junction between AlAsSb (Sb fraction 0.375) and InAlAs (In fraction 0.3125), (001) orientation, at the in-plane lattice constant of GaAs by ML-HSE06 + spin-orbit coupling (remark: this method failed a lab check) -> electron barrier from the first layer into the second 0.1 eV
Ag3Bi4O12 (silver bismuth oxide) (R-3, rhombohedral) by ML-DFT-r2SCAN -> bulk modulus 131 GPa